At the ML-DFT (r2SCAN) level, SiBiAsN$_{12}$ (I$\bar{4}$m2, No. 119) shows a total (electronic + ionic) dielectric constant of 11. According to ML-r2SCAN+rVV10, melt-quenched amorphous SiC:H (73 at.% Si, 14 at.% C and 13 at.% H, 2.372 g/cc) (remark: a learned potential made the glass) has an E of 126 GPa. At the ML-DFT (r2SCAN) level, NiHf3S6 (C2/m) shows a G-modulus of 43 GPa. At the ML-DFT (r2SCAN) level, Cs$_4$Rb$_2$Hf$_3$W$_9$O$_{36}$ (C2, No. 5) shows a hole eff. mass of 12 mₑ. At the ML-DFT (r2SCAN) level, Y$_3$Cu$_2$In$_4$ (C2/m, No. 12) shows a Drude plasma energy ħΩ_p of 3.4 eV. According to ML-r2SCAN+rVV10, the CoSi$_2$(110)/1L α-In$_2$Se$_3$ (tetrahedral In down) junction has an unrelaxed work of separation W$_{sep}$ of 0.8 J/m^2. At the ML-DFT (r2SCAN) level, amorphous Si75Zr14Mg11 oxynitride with 11% N (remark: a learned potential made the glass) shows a formation energy per atom of -2.7 eV/atom. According to ML-r2SCAN+U, Cu$_2$MoO$_5$ (Cmc2$_1$, No. 36) has a ΔH$_f$ of -1.3 eV/atom. At the ML-r2SCAN with hybrid band edges level, Si$_{0.9}$Ga$_{0.1}$O$_{1.42}$N$_{0.35}$ on a 1L WS$_2$ substrate (remark: a learned potential made the glass; this method failed a lab check) shows a conduction band offset (barrier for electrons) of 2.1 eV. At the ML-hybrid DFT (HSE06) level, the Sn$_{Si}$ defect in BeCdSi$_2$P$_4$ (I$\bar{4}$, No. 82) (remark: further charges may be stable) shows an acceptor level (-/0) above E$_v$ of 2.4 eV. According to ML-DFT (r2SCAN), Mg$_4$SnBi$_6$O$_4$ (Imma, No. 74) has a bulk modulus of 45 GPa. According to ML-DFT (r2SCAN), a (110)-oriented surface of Cr$_5$Fe$_3$ (P2$_1$/m, No. 11) has an E$_{vac}$ − E$_F$ of 4.4 eV. At the ML-r2SCAN+rVV10 level, Sr$_2$BiGaSe$_5$ (Cmc2$_1$, No. 36) shows an estimated VBM–CBM gap of 1.5 eV. According to ML-DFT (r2SCAN), Mg$_2$AlVN$_4$ (I$\bar{4}$, No. 82) has a ΔH$_f$ of -1.2 eV/atom. At the ML model of a dielectric-dependent hybrid + SOC level, the Pb$_{0.5}$Sr$_{0.5}$ZrO$_3$–NaSbO$_3$ heterointerface grown on PbHfO$_3$(001) (remark: this method failed a lab check) shows a valence band offset (first layer relative to the second layer) of 1.3 eV. At the ML-r2SCAN+rVV10 level, Tl$_5$At$_3$Br$_2$ (C2/m, No. 12) shows an electron band mass of 0.3 mₑ. At the ML-r2SCAN+rVV10 level, Nd$_3$CoSnSe$_7$ (P6$_3$, No. 173) shows a ΔH$_f$ of -1.5 eV/atom. At the ML-DFT (r2SCAN) level, Li$_2$ZrTi$_2$TeO$_{10}$ (R$\bar{3}$, No. 148) shows a r2SCAN high-frequency relative permittivity of 4.5. According to ML-r2SCAN+rVV10, P-4m2 AlGaAs2(001) [zincblende (100)] on P-6m2 WC(10-11), fit 3 (remark: this method failed a lab check) has a work of separation of 2.6 J/m^2. According to ML-DFT-PBEsol, Ti$_9$ZnAsPd$_3$Se$_{21}$ (P$\bar{4}$3n, No. 218) has a G-modulus of 24 GPa. According to an ML model of a dielectric-dependent hybrid + SOC, the NaSb$_{0.75}$Ta$_{0.25}$O$_3$–CaSnO$_3$ heterointerface grown on CaZrO$_3$(001) (remark: this method failed a lab check) has a conduction band offset (second layer relative to the first layer) of 0.8 eV. At the ML-DFT (r2SCAN) level, a (121)-oriented surface of Gd$_2$IrO$_5$ (P4$_2$/m, No. 84) shows an E$_{vac}$ − E$_F$ of 4.8 eV. At the ML-r2SCAN+U level, MnHfTeO$_6$ (P$\bar{3}$1c, No. 163) (at a temperature of 300 K) shows an isotopically pure lattice thermal conductivity of 5 W m-1 K-1. According to ML-DFT (r2SCAN), a neutral Zr vacancy in Sc2ZrO5 (Pnma) (Zr-rich) has a formation energy E$_f$ of 14.2 eV. At the ML-r2SCAN+rVV10 with HSE06 band edges level, F$\bar{4}$3m TiPtGe(100) deposited on Ima2 Ca$_2$Ga$_2$O$_5$(110) shows a valence band offset (film relative to the substrate) of 2.4 eV. At the ML-r2SCAN with HSE06 band edges level, an IrGe/6H-SiC(0001) stack (remark: this method failed a lab check) shows a Φ$_{Bn}$ of 1.5 eV. According to an ML model of a dielectric-dependent hybrid + SOC, the PbTiO$_3$–CaGe$_{0.5}$Zr$_{0.5}$O$_3$ heterointerface grown on LaSc$_{0.25}$In$_{0.75}$O$_3$(001) (remark: this method failed a lab check) has a valence band offset (first layer relative to the second layer) of 1.4 eV. According to ML-r2SCAN+rVV10, the (001) surface of NaOH (P4/nmm) has a VBM depth below vacuum of 4.7 eV. At the ML-r2SCAN, quasi-harmonic to first order level, RuCo$_3$ (P6$_3$/mmc, No. 194) shows an α$_V$/3 at 300 K (r2SCAN) of 11 ppm/K. At the ML-r2SCAN with hybrid band edges level, SiTiO$_4$ on a SiGe substrate (remark: a learned potential made the glass; this method failed a lab check) shows a conduction band offset (barrier for electrons) of 1.3 eV. At the ML-DFT (r2SCAN) level, a Fe$_3$Ni/SiO$_2$ gate stack (remark: a learned potential made the glass; this method failed a lab check) shows a gate electrode EWF of 4.2 eV. At the ML-RPBE level, a (110)-oriented surface of Ta$_{17}$Sb$_3$Se$_4$ (Cmm2, No. 35) shows a CO adsorption energy using the revised PBE functional of Hammer, Hansen and Nørskov of -1.8 eV.